Estimates, from a fitted model

Each compound, then its ML-estimated elastic stiffness c_11 [gigapascals]
AgBr0.85Cl0.15: 56
LaTi0.92Nb0.08O3: 258
GdNi2B2C2: 308
ScMnPb: 113
hafnium monoxide: 399
YbNi2Pt2C: 278
K3NaNi3F10: 132
Cu2.43Fe0.47Ca0.12Al1.98Si0.45Ge2.55O12: 273
HoNb3Co2B2Pt2: 331
Ga2MgTe4: 43.7
Nb0.1Ti0.9: 153
HfCo12: 248
LiHoGe (P63mc): 136
Cs2HBiBr6 (Fm-3m): 26.2
Ge2Mn: 170
Cs6La2Ge3F24: 47.4
CuPt2: 340
Rb2TiBr2F4: 38.3
CrAl2: 185
Nb2CuWO4: 361
Cs6RbAg3Br10: 26.9
Cr1.98Pt4.02P: 292
VCo: 250
ZrTe4: 85